Task: estimate the ML-r2SCAN+rVV10 with HSE06 band edges result for Pb(001) on CaF2(111) (fluorite structure).
Answer: electron barrier 3.69 eV

Q: What does ML-r2SCAN+rVV10 with HSE06 band edges give for a Pb (111) coating on orthorhombic perovskite-structured SrHfO3 (001)?
A: The electron barrier is 2.07 eV.

Task: estimate the ML-r2SCAN+rVV10 with HSE06 band edges result for Na(110) on SrF2(110) (fluorite structure).
Answer: electron barrier 1.81 eV

Q: What does ML-r2SCAN+rVV10 with HSE06 band edges give for an In (101) coating on rutile-structured SnO2 (110)?
A: The electron barrier is -0.49 eV.